Surrogate-model predictions

Pm-3m TmAu(111)/Pa-3 PdAs₂(111); surrogate r²SCAN+rVV10; ideal work of separation (W_sep) 3.1 J/m2
Immm Ti₃B₄(001)/Pnnm RuSb₂(110); surrogate r²SCAN+rVV10 (remark: this method failed a lab check: work of separation); ideal work of separation (W_sep) 2.5 J/m2
Aem2 Ta₃S₂(010)/Pnma PtGe(011); surrogate r²SCAN+rVV10; ideal work of separation (W_sep) 0.6 J/m2
Pnma Cr₃C₂(001)/Pm-3m NdCd(110); surrogate r²SCAN+rVV10; ideal work of separation (W_sep) 3.2 J/m2
Pnma SrZnO₂(100)/F-43m CdTe(110); surrogate r²SCAN+rVV10; ideal work of separation (W_sep) 0.5 J/m2
P-6m2 ZrTe(11-20)/Fd-3m YRh₂(100); surrogate r²SCAN+rVV10; ideal work of separation (W_sep) 2.7 J/m2
K(110)/ZrO₂(101) (tetragonal zirconia structure); surrogate r²SCAN+rVV10 (remark: this method failed a lab check: a work of adhesion's change between two substrates); separation work 0.6 J/m2
Pnma IrSi(011) on P42/n Zr3Ge(100); surrogate r²SCAN+rVV10; ideal work of separation (W_sep) 4.3 J/m2